# A fitted model's guesses

[ML-PBEsol] HoCd9Zn2(001) slab in I41/amd: E_surf = 0.77 J m⁻²
[ML-r2SCAN+rVV10] Li3Ga2N(111) slab in P4132: E_surf = 0.83 J m⁻²
[ML-r2SCAN] PdAu4(010) slab in Ccce: E_surf = 1.03 J m⁻²
[ML-r2SCAN] Li3SbO4 in P2/c, (011) surface: E_surf = 0.93 J m⁻²
[ML-r2SCAN+rVV10] ZrNbCCl(0001) slab in R3m: E_surf = 0.15 J m⁻²
[ML-r2SCAN] Ce3Zn5(110) slab in Cmcm: E_surf = 1.08 J m⁻²
[ML-r2SCAN+rVV10] Ag4Si3Se8 in P4132, (111) surface: E_surf = 0.41 J m⁻²
[ML-r2SCAN] Ni9Mn2N8(112) slab in C2/m: E_surf = 1.10 J m⁻²